Approximate values: calculated results with some random noise added.

If approximate r2SCAN meta-GGA is used for Sc in place of Al or Ga at the interface of Al0.25Ga0.75N on GaN(0001) (2.85×10¹⁴ per cm²), the resulting segregation energy from bulk Al₀.₂₅Ga₀.₇₅N is about 0.08 eV.
With exchange and correlation described by approximate HSE06 hybrid DFT, the segregation energy from bulk GaN for AlN on GaN(0001) with H incorporated interstitially at the interface (2.85×10¹⁴ per cm²) is about -0.07 eV.
The predicted segregation energy from bulk GaN for Sb substituting for N at the Al₀.₂₅Ga₀.₇₅N/GaN(0001) heterointerface (2.85×10¹⁴ per cm²), using approximate HSE06 hybrid DFT, is about -0.01 eV.
The approximate r2SCAN meta-GGA data give the segregation energy from bulk Ge for Ge on (110) Si with Ga substitution for either Ge or Si at the interface (1.59×10¹⁴ per cm²) as 0.03 eV.
We consider O substituting for N at the AlN/GaN(0001) heterointerface (2.85×10¹⁴ per cm²), for which the approximate HSE06 hybrid DFT segregation energy from bulk GaN is 0.18 eV.
Turning to N substituting for As at the In₀.₂₅Ga₀.₇₅As/GaAs(001) heterointerface (1.56×10¹⁴ per cm²), the approximate r2SCAN meta-GGA segregation energy from bulk In₀.₂₅Ga₀.₇₅As amounts to about -0.05 eV.
Checked the approximate r2SCAN meta-GGA segregation energy from bulk Ge for substitutional B on the Ge site at the GaAs/Ge(110) interface (1.46×10¹⁴ per cm²) and got about -0.01 eV.
In the case of Cl as an interstitial at the interface of Si on Si0.75Ge0.25(001) (1.66×10¹⁴ per cm²) (remark: the alloy is an ordered stand-in), the segregation energy from bulk Si from approximate r2SCAN meta-GGA is -0.07 eV.
The short answer is that the approximate HSE06 hybrid DFT segregation energy from bulk GaAs for Fe in place of Al or Ga at the interface of Al0.5Ga0.5As on GaAs(001) (1.56×10¹⁴ per cm²) is about 0.01 eV.
We report the approximate r2SCAN meta-GGA segregation energy from bulk In₀.₂₅Ga₀.₇₅N for In₀.₂₅Ga₀.₇₅N on GaN(0001) with H incorporated interstitially at the interface (0.95×10¹⁴ per cm²) as -0.1 eV.
Approximate r2SCAN meta-GGA segregation energy from bulk GaN for C in place of N at the interface of AlN on GaN(0001) (2.85×10¹⁴ per cm²): about 0.0 eV.
